| compound | symmetry | system | functional | remark | result |
|---|---|---|---|---|---|
| rhodium gallium antimonide (Rh$_2$GaSb) | Pmn2$_1$ | - | ML-r2SCAN | - | intraband plasma frequency 4.0 eV |
| Sc$_6$TlReHg$_7$Br$_7$ | Pmmn | - | ML-r²SCAN+rVV10 | - | predicted E$_g$ 0.0 eV |
| rhenium iodide (ReI$_3$) | P2$_1$/m | Te-on-I substitution | ML-HSE06 | further charges may be stable | acceptor level (0/-) above E$_v$ 1.0 eV |
| scandium niobium oxide (ScNbO$_4$) | C2/m | F-on-O substitution | ML-r²SCAN+rVV10 with HSE06 band edges | further charges may be stable | donor level (+/0) above E$_v$ 4.2 eV |
| Ir(001) bonded to NaCl(001) | - | - | ML-r²SCAN+rVV10 | this method failed a lab check | ideal work of separation 0.6 J m⁻² |
| KRb2LiBePdS3 | I-4m2, No. 119 | K_i defect | ML-HSE06 | further charges may be stable | donor level (+/0) above E$_v$ 1.8 eV |
| ZrSnSiO6 | Cccm | - | ML-r²SCAN+rVV10 | - | m$_h$ 1.8 m_0 |
| magnesium cadmium oxide (MgCdO$_2$) | Cm | In-on-Cd substitution, in the growth that favours it most | ML-r²SCAN with HSE06 band edges | further charges may be stable | defect formation enthalpy with the Fermi energy at midgap -1.2 eV |
| La$_4$CoNi$_7$BiP$_4$ | Pm | - | ML-PBEsol | - | predicted E$_g$ 0.0 eV |
| Ba-Mg-Bi compound BaMg$_4$Bi$_3$ | P4/mmm | - | ML-PBEsol | - | elastic shear modulus 15 GPa |
| O$_2$Sb | C2/m | neutral missing O atom, O-rich | ML-r2SCAN | - | formation energy 2.8 eV |
| In2TbO3F3 | P2/c | (10-2) facet | ML-r²SCAN+rVV10 | 4f levels left out | ionization potential 6.9 eV |
| Ho2Mn(WO4)2(TeO3)2 | P-1 | (001) surface, from the bulk band edges | ML-HSE06 | 4f levels left out | ionization potential 6.5 eV |
| amorphous Si45B32Y23 oxynitride with 47% N | - | - | ML-r²SCAN with HSE06's shift | a learned potential made the glass; this method failed a lab check | predicted Tauc band gap 4.7 eV |
| cesium gadolinium tungsten oxide (CsGdW$_2$O$_8$) | Pm | (210) surface | an ML model of the study of adsorption in HSE06+D4 (starting from r²SCAN's structures) | - | adsorption energy of hydrogen from HSE06 with the D4 dispersion correction 0.4 eV |
| Zn$_4$S$_3$Se | P$\bar{4}$3m | Ge-on-Se substitution | an ML model of the study of a defect (r²SCAN+rVV10, against HSE06's band edges) | further charges may be stable | defect formation energy for a midgap Fermi level, minimized over the allowed atomic chemical potentials 2.4 eV |
| TiTeS | Pnma | - | ML-r²SCAN+rVV10 | - | E$_f$ -1.2 eV per atom |
| cubic HfN(100) on a cubic SrF$_2$(111) substrate | - | - | ML-r²SCAN+rVV10 with HSE06 band edges | this method failed a lab check | n-type SBH 1.0 eV |
| Cu-In-Al compound CuInAl$_2$ | P4/mmm | (101) surface | ML-RPBE | - | E$_{ads}$ of OOH (RPBE) 3.0 eV |
| Ac-Ir-Ga compound Ac$_2$Ir$_3$Ga$_5$ | Ibam | (110) surface | ML-r2SCAN | - | r2SCAN-calculated fluorine adsorption energy ΔE_F -1.9 eV |
| Mn$_2$Fe(BO$_3$)$_3$ | C2/c | - | ML-HSE06 | - | predicted E$_g$ 2.0 eV |
| tungsten hafnium titanium nitride (WHf$_2$TiN$_4$) | P6$_3$/mmc | (0001) surface | ML-r2SCAN | - | specific surface energy 2.2 J m⁻² |
| rhombohedral InSe(0001)/tetragonal BiOF(001) junction | - | - | ML-r²SCAN+rVV10 with HSE06 band edges | - | valence band lineup (film measured from the substrate) 1.8 eV |
| lithium barium phosphide (Li$_3$BaP$_2$) | C2/m | - | ML-G0W0 with spin-orbit coupling | - | predicted E$_g$ 1.4 eV |